Within ML-r2SCAN, quasi-harmonic to first order, intermetallic Mg₂Pt₃Al₂ (R-3m, no. 166) is found to have a r²SCAN orientation-averaged coefficient of linear thermal expansion at 300 K of 11 ppm/°C.
The (01-12) surface of CGd₂MgTe₂ (P-3m1, no. 164) was studied in ML-DFT (r2SCAN), where its E_vac − E_VBM equals 4.2 eV.